README: all listed values are machine-learned estimates of what the stated method would give and should not be cited as calculations or measurements. Some random noise has been added.

Here the binding energy for neutral pair from neutral constituents (energy released on pairing) for a defect pair of interstitial Hf and a substitutional Ge atom (Hf$_{\mathrm{i}}$–Ge$_{\mathrm{Si}}$) in Si is given by ML-HSE06 as about 0.2 eV.
For the scandium-tantalum pair (Sc_Ge–Ta_Ge) in zincblende Si0.5Ge0.5 (an ordered alloy), the E_bind (positive means attraction) for neutral pair from neutral constituents expected from ML-HSE06 is about 1.7 eV.
Property: association energy (positive = bound) for neutral defects; system: interstitial palladium adjacent to rhenium at the silicon position in zinc-blende SiGe (ordered mixed crystal); ML-HSE06 value: 1.3 eV.
For aluminum on a lattice site next to cobalt on a lattice site in elemental silicon-I, the complex binding energy (energy released on pairing) for neutral pair from neutral constituents at the ML-HSE06 level of theory is 0.4 eV.
The table lists the ML-HSE06 binding energy (neutral defects, energy released on pairing) for a defect pair of the vanadium interstitial and substitutional N in diamond-cubic germanium as 3.4 eV.
The predicted binding energy Eb for neutral pair from neutral constituents (positive means attraction) for Ni on Ge's site next to interstitial Pd in zinc-blende SiGe (F-43m, an ordered alloy), using ML-HSE06, is 1.60 eV.
In this work, the capture energy (drop in energy on adding one neutral interstitial to the neutral cluster) for the defect in silicon (Si) made by adding one Ru atom in an interstitial position to the In4V cluster at the ML-HSE06 level is 1.78 eV.
With ML-HSE06, the association energy (neutral defects, positive = bound) for interstitial Au next to interstitial C in zinc-blende SiGe (F-43m, an ordered alloy) is about 1.3 eV.
For an interstitial Zr atom held at a vacancy decorated with three Te on adjacent substitutional sites in diamond-cubic Ge (Fd3̄m) (remark: all defects neutral), the binding energy of the added interstitial expected from ML-HSE06 is about 1.5 eV.
Evaluating the interstitial binding energy (relative to the existing neutral cluster and a distant neutral interstitial, positive if bound) for a vacancy whose nearest neighbours include four B in diamond-cubic Ge with an interstitial Na atom attached with ML-HSE06 gives 2.63 eV.
The ML-HSE06 prediction for the binding energy (positive if they attract) (between neutral defects) of arsenic at a substitutional site next to a zirconium interstitial in diamond cubic Si (Fd-3m) is 0.7 eV.
If you need the binding energy (neutral defects, positive means attraction) for interstitial C next to interstitial Zn in diamond cubic Si (Fd-3m), ML-HSE06 gives 1.79 eV.
